{"compound": "Na6Hf3AgSbPdS12", "space_group": "P-4, No. 81", "method": "ML-DD-r2SCANH with spin-orbit coupling", "predicted electronic band gap [eV]": 1.84}